A fitted model's guesses for possibly hypothetical materials:

an ML model of a dielectric-dependent hybrid + SOC predicts that the junction between β-(Al$_{0.625}$Ga$_{0.375}$)$_2$O$_3$ and β-Al$_{0.75}$In$_{0.5}$Ga$_{0.75}$O$_3$, (010) orientation, at the in-plane lattice constant of β-Ga$_2$O$_3$ (remark: this method failed a lab check) has a conduction-band edge of β-Al$_{0.75}$In$_{0.5}$Ga$_{0.75}$O$_3$ above that of β-Al$_{1.25}$Ga$_{0.75}$O$_3$ of -1.34 eV.
an ML model of a dielectric-dependent hybrid + SOC predicts that the junction between PbHfO$_3$ and KTa$_{0.5}$Nb$_{0.5}$O$_3$, (001) orientation, at the in-plane lattice constant of KNbO$_3$ (remark: this method failed a lab check) has a conduction-band edge of KTa$_{0.5}$Nb$_{0.5}$O$_3$ above that of PbHfO$_3$ of -0.58 eV.
an ML model of a dielectric-dependent hybrid + SOC predicts that AgTaO3/SrHfO3 on Ba0.5Pb0.5Zr0.25Sn0.75O3(001) (remark: this method failed a lab check) has a conduction-band edge of SrHfO$_3$ above that of AgTaO$_3$ of 2.23 eV.
an ML model of a dielectric-dependent hybrid + SOC predicts that LaIn0.5Y0.5O3/SrSnO3 on SrSnO3(001) (remark: this method failed a lab check) has a conduction-band edge of SrSnO$_3$ above that of LaIn$_{0.5}$Y$_{0.5}$O$_3$ of -2.73 eV.
an ML model of a dielectric-dependent hybrid + SOC predicts that the junction between CaSnO$_3$ and La$_{0.5}$Bi$_{0.5}$GaO$_3$, (001) orientation, at the in-plane lattice constant of SrTiO$_3$ (remark: this method failed a lab check) has a conduction-band edge of La$_{0.5}$Bi$_{0.5}$GaO$_3$ above that of CaSnO$_3$ of 0.37 eV.
an ML model of a dielectric-dependent hybrid + SOC predicts that the junction between PbZrO$_3$ and Ba$_{0.5}$Sr$_{0.5}$HfO$_3$, (001) orientation, at the in-plane lattice constant of LaScO$_3$ (remark: this method failed a lab check) has a conduction-band edge of Ba$_{0.5}$Sr$_{0.5}$HfO$_3$ above that of PbZrO$_3$ of 1.39 eV.
an ML model of a dielectric-dependent hybrid + SOC gives the junction between PbSnO$_3$ and BaHf$_{0.5}$Sn$_{0.5}$O$_3$, (001) orientation, at the in-plane lattice constant of Sr$_{0.5}$Pb$_{0.5}$HfO$_3$ (remark: this method failed a lab check) a conduction-band edge of BaHf$_{0.5}$Sn$_{0.5}$O$_3$ above that of PbSnO$_3$ of 2.80 eV.
an ML model of a dielectric-dependent hybrid + SOC predicts that the junction between BaTiO$_3$ and Sr$_{0.5}$Pb$_{0.5}$TiO$_3$, (001) orientation, at the in-plane lattice constant of SrTiO$_3$ (remark: this method failed a lab check) has a conduction-band edge of Sr$_{0.5}$Pb$_{0.5}$TiO$_3$ above that of BaTiO$_3$ of 0.14 eV.